# Predictions of a model fitted to DFT for known or invented materials (not calculations)

InxGa1−xAs (x = 0.25)/InxGa1−xAs (x = 0.875) interface on a (001) GaAs substrate by ML-HSE06 + SOC -> predicted first layer's gap 0.95 eV
InxGa1−xP (x = 0.5)/In0.1875Al0.75Ga0.0625As0.9375Sb0.0625 interface on a (001) GaAs substrate by ML-HSE06 + SOC -> predicted first layer's gap 1.95 eV
MgxZn1−xO (x = 0.3125)/In0.125Al0.5Ga0.375N interface on a (0001) GaN substrate by ML-HSE06 + SOC -> predicted first layer's gap 3.22 eV
Si1−xGex (x = 0.875)/InxAl1−xAs (x = 0.125) interface on a (001) GaAs substrate by ML-HSE06 + SOC -> predicted first layer's gap 0.82 eV
gallium antimonide/Cd0.9375Mg0.0625S0.3125Se0.5625Te0.125 interface on a (110) AlP0.375Sb0.625 substrate by ML-HSE06 + SOC -> predicted first layer's gap 0.59 eV
HgxCd1−xTe (x = 0.3125)/In0.75Al0.125Ga0.125As0.75Sb0.25 interface on a (001) CdTe substrate by ML-HSE06 + SOC -> predicted first layer's gap 0.63 eV
In0.0625Al0.9375As0.4375P0.5625/In0.25Al0.6875Ga0.0625As interface on a (001) InP substrate by ML-HSE06 + SOC -> predicted first layer's gap 1.55 eV
CdS1−xSex (x = 0.875)/In0.25Al0.125Ga0.625As0.125Sb0.875 interface on a (001) GaSb substrate by ML-HSE06 + SOC -> predicted first layer's gap 1.38 eV
InAs1−xPx (x = 0.625)/InxAl1−xSb (x = 0.25) interface on a (001) InP substrate by ML-HSE06 + SOC -> predicted first layer's gap 0.93 eV
ZnxCd1−xSe (x = 0.5625)/InxGa1−xSb (x = 0.1875) interface on a (001) GaAs substrate by ML-HSE06 + SOC -> predicted first layer's gap 1.77 eV
In0.125Ga0.875As0.125Sb0.875/In0.625Ga0.375As0.75Sb0.25 interface on a (110) GaSb substrate by ML-HSE06 + SOC -> predicted first layer's gap 0.371 eV
MgxZn1−xO (x = 0.375)/CdxZn1−xO (x = 0.0625) interface on a (0001) GaN substrate by ML-HSE06 + SOC -> predicted first layer's gap 3.32 eV
In0.6875Ga0.3125As0.75P0.25/In0.4375Al0.0625Ga0.5P interface on a (001) In0.125Ga0.875As substrate by ML-HSE06 + SOC -> predicted first layer's gap 0.78 eV
GaAs1−xPx (x = 0.375)/AlxGa1−xSb (x = 0.5) interface on a (001) InP substrate by ML-HSE06 + SOC -> predicted first layer's gap 0.79 eV
In0.25Ga0.75As0.75Sb0.25/In0.875Ga0.125As0.6875Sb0.3125 on AlAs0.25Sb0.75(001) by ML-HSE06 + SOC -> predicted first layer's gap 0.275 eV
In0.1875Al0.4375Ga0.375As0.375Sb0.625/InxAl1−xP (x = 0.875) interface on a (001) InAs0.9375Sb0.0625 substrate by ML-HSE06 + SOC -> predicted first layer's gap 0.90 eV
gallium arsenide/InxAl1−xAs (x = 0.3125) interface on a (001) GaAs0.25Sb0.75 substrate by ML-HSE06 + SOC -> predicted first layer's gap 0.412 eV
InAs1−xPx (x = 0.0625)/InAs1−xPx (x = 0.1875) interface on a (001) InAs substrate by ML-HSE06 + SOC -> predicted first layer's gap 0.334 eV
GaSb/In0.25Al0.75As0.1875Sb0.8125 on In0.25Al0.75As(001) by ML-HSE06 + SOC -> predicted first layer's gap 0.60 eV
ZnxCd1−xSe (x = 0.4375)/In0.4375Al0.1875Ga0.375As0.9375Sb0.0625 interface on a (001) InP substrate by ML-HSE06 + SOC -> predicted first layer's gap 1.67 eV
Si0.15625Ge0.8125Sn0.03125/Al0.25Ga0.75As0.875P0.125 interface on a (110) GaAs substrate by ML-HSE06 + SOC -> predicted first layer's gap 0.75 eV
In0.3125Al0.375Ga0.3125As/CdxMg1−xSe (x = 0.9375) interface on a (001) InP substrate by ML-HSE06 + SOC -> predicted first layer's gap 1.20 eV
In0.125Al0.25Ga0.625Sb/In0.9375Al0.0625As0.25P0.75 interface on a (110) InP substrate by ML-HSE06 + SOC -> predicted first layer's gap 0.56 eV
AlxGa1−xSb (x = 0.875)/In0.3125Al0.625Ga0.0625As0.375Sb0.625 interface on a (110) InAs substrate by ML-HSE06 + SOC -> predicted first layer's gap 1.30 eV